Estimated by a model fitted to DFT

| formula | symmetry | case | theory | remark | result |
|---|---|---|---|---|---|
| zinc-blende CdTe | - | Cl_Te-Re_Cd pair | ML-HSE06 | - | binding energy (Fermi level at the conduction band's bottom) 0.45 eV |
| 4H-SiC | - | aluminum on the carbon site next to boron on the carbon site | surrogate HSE06 | - | binding energy of the +1 complex 1.36 eV |
| c-BAs | - | nearest-neighbour configuration of one Sr atom in place of a host B atom and Sr at a site normally held by B | ML-HSE06 | - | binding energy of the complex formed via Sr_B(-1) + Sr_B(-1) → Sr_B–Sr_B(-2) -0.25 eV |
| sinoite (Si2N2O) | - | Cl on N's site next to a vacancy of N | surrogate HSE06 | - | binding energy (positive if they attract) (Fermi level at mid-gap) 2.54 eV |
| zinc-blende SiGe | F-43m | nearest-neighbor pair of platinum at a silicon site and an Al_Si substitution, an ordered alloy | ML-predicted HSE06 | - | energy lowering upon pairing, Al_Si(-1) + Pt_Si(+2) → Al_Si–Pt_Si(+1) 0.48 eV |
| bulk hexagonal BN | - | K_B substitutional defect next to Al on the B sublattice | ML-predicted HSE06 | - | pair binding energy (Al_B(0) + K_B(0) → Al_B–K_B(0)) 1.33 eV |
| crystalline InGaZnO4, with Ga and Zn ordered in rows | - | nearest-neighbour configuration of the Be_Zn substitutional defect and F on the O sublattice | ML-HSE06 | - | binding energy evaluated at the valence band's top -0.01 eV |
| diamond | - | nearest-neighbor pair of a Li atom at an interstitial site and S in place of one C atom | surrogate HSE06 | shallow levels aren't counted | +1/0 level below the conduction band minimum 1.71 eV |
| hexagonal La2O3 | P-3m1 | nearest-neighbor pair of a Cu_i interstitial and substitutional aluminum on the lanthanum sublattice | ML-estimated HSE06 | shallow levels aren't counted | transition level below conduction band (+1/-1) 0.79 eV |
| monoclinic HfO2 | - | Re atom occupying a Hf site next to interstitial Be | ML-estimated HSE06 | - | binding energy for Re_Hf(0) + Be_i(+1) → Re_Hf–Be_i(+1) 1.04 eV |
| monoclinic ZrO2 | P21/c | substitutional W on the Zr site directly beside a single Hf atom replacing Zr | ML-predicted HSE06 | - | E_B (neutral) 0.02 eV |
| wurtzite GaN | - | B_Ga-Si_N complex | ML-predicted HSE06 | - | Fermi-level-dependent binding energy at the conduction band's bottom 1 eV |
| cubic In2O3 | - | Be-on-In substitution with one Mn atom in an interstitial position as its nearest neighbour | ML-predicted HSE06 | shallow levels aren't counted | +1/0 level relative to the VBM 2.5 eV |
| MgO | Fm-3m | Fe_Mg substitutional defect in the first coordination shell of the Mn interstitial | ML-estimated HSE06 | shallow levels aren't counted | ε(+1/0) referenced to the valence band edge 4.64 eV |
| HfZrO4 | Pc | Be_i defect directly beside W on the Zr sublattice, an ordered alloy | ML-predicted HSE06 | - | charge-neutral pair binding energy 0.66 eV |
| 2H-WSe2 | - | Ga on the W site next to Mn in place of one W atom | surrogate HSE06 | shallow levels aren't counted | thermodynamic charge transition level (0/-1) from the valence band 0.35 eV |
| zircon-type ZrSiO4 | - | complex of Y in place of one Zr atom and a C interstitial | ML-predicted HSE06 | - | binding energy in the neutral charge state 3.91 eV |
| silicon | - | extra, interstitial copper atom paired with a silicon interstitial | surrogate HSE06 | - | binding energy associated with Cu_i(0) + Si_i(-1) → Cu_i–Si_i(-1) 1.59 eV |
| zinc-blende ZnS | - | nearest-neighbor pair of scandium on the zinc site and aluminum at a zinc site | estimated HSE06 | - | E_B (neutral) 0.77 eV |
| monoclinic Ga2O3 | - | interstitial N next to the Ga monovacancy | estimated HSE06 | shallow levels aren't counted | transition level above valence band (-1/-2) 2.7 eV |
| tetragonal rutile SnO2 | - | Ca at a Sn site next to a Cl interstitial | ML-estimated HSE06 | - | charge-conserving binding energy for Ca_Sn(-2) + Cl_i(+1) → Ca_Sn–Cl_i(-1) 1.56 eV |
| α-Al2O3 | - | substitutional tin on the aluminum sublattice paired with zinc substituting for aluminum | surrogate HSE06 | shallow levels aren't counted | +2/+1 charge-state transition energy above the VBM 0.15 eV |
| diamond-cubic Ge | - | nearest-neighbor pair of an extra, interstitial Fe atom and a F atom at an interstitial site | ML-estimated HSE06 | - | neutral binding energy 1.06 eV |
| InP | - | interstitially diffusing N [-1], zinc-blende | estimated HSE06 | - | energy barrier for diffusion (excluding formation) 1.66 eV |
| wurtzite AlN | - | nearest-neighbor pair of a Li_i interstitial and an extra, interstitial Fe atom | estimated HSE06 | shallow levels aren't counted | (+1/-1) level measured from the valence band maximum 5.26 eV |
| bulk 2H-MoS2 | - | Be on Mo's site next to interstitial N | ML-estimated HSE06 | - | association energy for Be_Mo(0) + N_i(+1) → Be_Mo–N_i(+1) 1.62 eV |
| quartz-type GeO2 | - | nearest-neighbour configuration of substitutional Te on the O site and one In atom in place of a host Ge atom | ML-predicted HSE06 | - | binding energy for In_Ge(-1) + Te_O(+2) → In_Ge–Te_O(+1) 2.66 eV |
| zinc-blende GaAs | - | S substituting for As next to Ta in place of one Ga atom | ML-estimated HSE06 | - | neutral-state association energy 0.38 eV |
| anatase (TiO2) | - | interstitial vanadium atom neighboring a vacancy on the oxygen sublattice | ML-predicted DFT-HSE06 | - | association energy for (V(O)–vanadium(i))^{••} from V(O)^{••} + vanadium(i)^{×} (energy released on pairing) 0.34 eV |
| 2H-WS2 | P63/mmc | C in place of one W atom next to a Ti_W substitution | ML-predicted HSE06 | - | defect-pair binding energy for C_W(-1) + Ti_W(-2) → C_W–Ti_W(-3) -0.62 eV |
| Sc2O3 | - | C on O moving with a neighbouring V_O with charge -2, bixbyite | ML-predicted r2SCAN | - | activation energy for migration 2.96 eV |